Estimated by a model fitted to DFT

| Crystal | Functional | Remark | Work of separation [J/m²] |
|---|---|---|---|
| FeRh(110)/InAs(110) stack | ML-r²SCAN+rVV10 | this method failed a lab check: work of separation | 2 |
| NbIr3(100)/SrGa4(112) stack | ML-r²SCAN+rVV10 | - | 4 |
| HgCdTe2(100) [zincblende (110)]/AlInP2(112) [zincblende (110)] stack | ML-r²SCAN+rVV10 | - | 0.6 |
| WSi2(001)/ScAs(100) stack | ML-r²SCAN+rVV10 | - | 1.6 |
| fcc Co(111)/CsS(010) stack | ML-r²SCAN+rVV10 | this method failed a lab check: work of separation | 1.1 |
| R-3m PtTe(0001) on I4/mmm Ba2HfS4(001) | ML-r²SCAN+rVV10 | this method failed a lab check: work of separation | 0.4 |
| TiSi(110)/Pd16S7(110) stack | ML-r²SCAN+rVV10 | - | 3.4 |
| Fm-3m HfC(100) on Cc Cu2GeS3(010) | ML-r²SCAN+rVV10 | this method failed a lab check: work of separation | 1.1 |